Machine-learning estimates, not calculations

ML-predicted r²SCAN+rVV10 run on NiSi2(110) [Fm-3m]/ErMg(100) [Pm-3m] finished: work of separation (WoS) = 3.34 J/m2
ML-predicted r²SCAN+rVV10 run on Fd-3m YNi2(100) on R-3c LaAlO3(01-12) (remark: this method failed a lab check: work of separation) finished: work of separation (WoS) = 1.93 J/m2
ML-predicted r²SCAN+rVV10 run on NdPt2(100) [Fd-3m]/HfW2(100) [Fd-3m] finished: work of separation (WoS) = 5.18 J/m2
ML-predicted r²SCAN+rVV10 run on Pd3Te2(010) [Cmcm]/Ho2O2Se(01-11) [P-3m1] (remark: this method failed a lab check: work of separation) finished: work of separation (WoS) = 0.94 J/m2